| Compound | Space group | Case | Functional | Remark | Result |
|---|---|---|---|---|---|
| BC2P | I-42d | - | ML-r2SCAN | - | E_f -0.13 eV atom⁻¹ |
| orthorhombic Cd2GeAs4 (100) covered by hexagonal AlB2 (10-11) | - | - | ML-r²SCAN+rVV10 with HSE06 band edges | this method failed a lab check | barrier height ΦBn 0.50 eV |
| Si2P2Se6 | No. 14 | calculated at 300 K | ML-r2SCAN | - | isotopically pure κph 1.63 W/m·K |
| SrCdCl4 | No. 10 | - | ML-r²SCAN+U+rVV10 | - | hole mass 2.77 m_0 |
| non-crystalline AlHfBON (23.4 at.% Al, 17.1 at.% Hf, 4.5 at.% B, 12.6 at.% O and 42.3 at.% N) | - | - | ML-r²SCAN with HSE06's shift | a learned potential made the glass; this method failed a lab check | estimated optical band gap Eg from the Tauc plot 3.48 eV |
| amorphous Ge17Te69S14 | - | - | ML-r2SCAN | a learned potential made the glass | static relative permittivity εr 25.1 |
| MgV2O6 | P-1 | - | ML-r²SCAN+U and HSE06 | - | static dielectric constant ε0 12.6 |
| Cu2GaW3 | No. 115 | - | ML-r²SCAN, from the Fermi surface | - | ⟨ħω_p⟩ 4.18 eV |
| CsICl4 | No. 15 | - | ML-r²SCAN+rVV10 | - | incompressibility 12.2 GPa |
| ZrV | No. 221 | - | ML-r2SCAN | - | Drude plasma energy ħΩ_p 3.34 eV |
| Cu(001) on NaTaO3(010) (orthorhombic perovskite structure) | - | - | ML-r²SCAN+rVV10 | this method failed a lab check | work of interfacial separation per unit area 0.65 J/m^2 |
| CdGaAlTiO6 | No. 7 | - | ML-r2SCAN | - | ε_elec from r2SCAN 4.57 |